Neural-network predictions for materials that may not exist:

film of Rh(001) on Ga<sub>2</sub>O<sub>3</sub>(0001) (corundum structure) / ML-r²SCAN+rVV10 / interfacial separation: 1.92 angstrom
monoclinic Mn<sub>2</sub>CeO<sub>6</sub> (space group C2/m, no. 12) / ML-r²SCAN+U+rVV10 and HSE06 / I<sub>IR</sub> of the strongest band: 3238 km/mol